magnesium hydroxide bromide in P1
functional: ML-HSE06
estimated bandgap energy: 5.23 eV

CrMn<sub>2</sub>P<sub>2</sub> in P6<sub>3</sub>/mmc
functional: ML-HSE06
estimated bandgap energy: 0.00 eV

Li<sub>2</sub>CdCl<sub>4</sub> in Imma
functional: ML-HSEsol
estimated bandgap energy: 5.20 eV

Sr<sub>8</sub>As<sub>6</sub>O<sub>21</sub> in P-1
functional: ML-HSE06
estimated bandgap energy: 5.06 eV